Machine-learning estimates for real and hypothetical materials (not calculations):

1. face-centered cubic Mg, dilute limit of Ga doping: ML-r2SCAN ΔH_sol (elemental solute reference) -0.29 eV
2. LaCoRhSn2 in P4/nmm, tetragonal, neutral vacancy on the lanthanum sublattice, under lanthanum-rich conditions: ML-r2SCAN E_form 4.25 eV
3. AuCl in I4_1/amd, tetragonal, selenium at the chlorine position: ML-HSE06 (remark: further charges may be stable) (0/1-) acceptor level above the valence band 1.06 eV
4. Fe6RhPd3 in C2/m, monoclinic: ML-HSE06 predicted band-gap energy 0.00 eV